Learned estimates of DFT results for materials that may not exist (not calculations)

Formula & Symmetry & Case & Method & Remark & Result \\
\hline
Bi2CaTe4 & R-3m & - & ML-HSE06 & - & ion-clamped dielectric constant 13.7 \\
Hf3Ir2Se & P4/mmm & - & ML-r²SCAN & - & bulk modulus K 115 GPa \\
MnB3Sb3Se & Pmm2 & - & ML-HSE06 & - & predicted E_gap 0.13 eV \\
Bi3C4Lu6(0001) slab & P-6m2 & - & ML-r²SCAN & - & surface energy per unit area 0.15 J/m² \\
CuRu2Zn9 & P4/mmm & neutral zinc vacancy (V_{Zn}), in the zinc-rich limit & ML-r²SCAN & - & formation energy 0.84 eV \\
Hf3Te2 (001) (I4/mmm)/Si2N2O (100) (Cmc21) contact & - & - & ML-r2SCAN+rVV10 with HSE06 band edges & this method failed a lab check & n-SBH 2.88 eV \\
ordered SiTe0.4S1.6(001) slab & P-4 & - & ML-r²SCAN & - & surface energy per unit area 0.33 J/m² \\
AgYZrS4 & Imma & - & ML-r²SCAN & without LO-TO splitting & top zone-centre optical mode 348 cm⁻¹ \\
Au4Ni12Pd2Pt15Ti & C2/m & - & ML-r²SCAN & - & E_form -0.15 eV/atom \\
Au (001)–FeB-structured ZrSi (210) interface & - & - & ML-r2SCAN+rVV10 & this method failed a lab check & work of separation 2.78 J/m² \\
BF2GaNa2O8V2 & P-1 & - & ML-r2SCAN+rVV10 & - & predicted E_gap 3.33 eV \\
amorphous Nb67Ti33 oxide & - & - & ML-r2SCAN+rVV10 & a learned potential made the glass & formation energy per atom (E_form) -2.98 eV/atom \\
RuAl(110) on Hf-ended SrHfO3(101) (orthorhombic perovskite structure) & - & - & ML-r2SCAN+rVV10 with HSE06 band edges & - & n-SBH 2.67 eV \\
HKMoO4 & P21/c & T/K = 300 & ML-r²SCAN & - & isotope-pure lattice thermal conductivity (LTC) 0.91 W/(m·K) \\
CsSi & I41/acd & - & ML-r²SCAN & - & bulk modulus K 15.0 GPa \\
Bi2Cs5Cu & R-3m & - & ML-r2SCAN+rVV10 & - & E_form -0.43 eV/atom \\
InMoO5Ti & P42/mnm & - & ML-r2SCAN+U+rVV10 & - & rigidity modulus 70 GPa \\
interface between VCoSi and GaSb (110) & - & - & ML-r2SCAN with HSE06 band edges & this method failed a lab check & n-SBH 0.30 eV \\
PrLuO3 & Pnma & Lu migration by the interstitial mechanism, charge: 2, path: the easiest & ML-HSE06 on a learned potential's paths & - & diffusion energy barrier 1.28 eV \\
F64SbSi15 & P-43m & - & ML-r²SCAN & - & ε_s 4.14 \\
Ba3KOPTe & I4mm & interstitial tellurium (Te_{i}) & ML-DD-RSH-CAM & further charges may be stable & ε(0/-1) − E_v 1.61 eV \\
Si (100) (Fd-3m)/Zn2SiO4 (21-31) (R-3) & - & - & ML-r2SCAN+rVV10 with HSE06 band edges & - & valence band lineup (Si measured from Zn2SiO4) 3.42 eV \\
CuO8S2Zn & P21/m & - & ML-r²SCAN & - & bulk modulus K 59 GPa \\
Cs2KYAs2 & Ibam & - & ML-HSE06 & - & predicted E_gap 1.76 eV \\
Cu2S & P43212 & Cu vacancy & ML-r2SCAN with HSE06 band edges & further charges may be stable & ε(0/-1) − E_v 0.00 eV \\
Mg2HfNbN4 & P2/m & - & ML-r²SCAN & - & plasma frequency 4.10 eV \\
Fe–Pb–Si–P glass (76 at.% Fe, 8 at.% Pb, 7 at.% Si and 9 at.% P) & - & - & ML-r²SCAN & a learned potential made the glass & formation energy per atom (E_form) 0.02 eV/atom \\
In0.625Ga0.375As0.6875P0.3125/Hg0.1875Mg0.8125Se0.875Te0.125 on ZnTe(110) & - & - & ML-HSE06 + SOC & this method failed a lab check & conduction band lineup (Hg0.1875Mg0.8125Se0.875Te0.125 measured from In0.625Ga0.375As0.6875P0.3125) 0.76 eV \\
film of AlP (110) (F-43m) on LaBr3 (10-10) (P63/m) & - & - & ML-r2SCAN+rVV10 & this method failed a lab check & work of separation 0.29 J/m² \\
Ir (111)–rock salt-structured KBr (001) interface & - & - & ML-r2SCAN+rVV10 with HSE06 band edges & - & n-SBH 3.00 eV \\
Mo2Ni5Rh2Sn12 & Pm-3m & - & ML-r²SCAN & - & resistivity ρ at 300 K 44.8 μΩ cm \\
Ag2CuS9Sc3Sn3 & P2/c & - & ML-r²SCAN & - & electronic dielectric permittivity ε_el (r2SCAN meta-GGA) 11.0 \\